Estimates, from a fitted model

# ML-estimated volume per atom [Å³]; ML-estimated highest phonon frequency ω_max [meV]
P4/nmm Y0.99Eu0.01OCl = 16.64 63
P-62m Na3Eu9B8O27 = 11.65 140
monoclinic Ta<sub>2</sub>Se<sub>2</sub>O<sub>9</sub> (P2<sub>1</sub>/c) = 14.55 120
TlMgFeF<sub>6</sub> = 14.52 75
TbOF = 13.45 61
monoclinic Na<sub>2</sub>Ni<sub>0.08</sub>Cd<sub>0.92</sub>H<sub>4</sub>Se<sub>2</sub>O<sub>10</sub> (P2<sub>1</sub>/c) = 11.46 260
Sn8PH5I2N3O = 21.1 220
Be<sub>3.97</sub>Zn<sub>0.03</sub>Ge<sub>2</sub>O<sub>9</sub>H<sub>2</sub> = 9.52 260
Na2EuBTe2 = 27.3 65
Na0.2Li0.8VO3 = 12.44 120
ErGa4Co = 16.71 34
Ag<sub>2</sub>BaV<sub>4</sub>O<sub>12</sub> = 14.61 120
Ba<sub>3</sub>Sc<sub>4</sub>O<sub>9</sub> = 14.71 88
CsHg<sub>3</sub>P<sub>2</sub>F<sub>3</sub> = 22.5 59
C2/c LiV2InO7 = 13.06 120
HoMgSi = 21.4 42
SrLa<sub>2</sub>Mn<sub>2</sub>O<sub>7</sub> = 12.90 79
ScNa2C6H4F3 = 11.72 370
Pr<sub>5</sub>CuH<sub>6</sub>Br<sub>4</sub>O<sub>14</sub> = 14.57 260
Rb<sub>3</sub>NaAs<sub>4</sub>H<sub>2</sub>O<sub>13</sub> = 15.50 190
Mn<sub>71</sub>Si<sub>29</sub> = 12.18 50
Sr<sub>3</sub>Zn<sub>2</sub>B<sub>3</sub>ClO<sub>9</sub> = 13.40 170
Cs2WCl4.28O1.72 = 28.1 110
Ni<sub>5</sub>S<sub>4</sub>Cl<sub>2</sub>O<sub>12</sub> = 13.58 130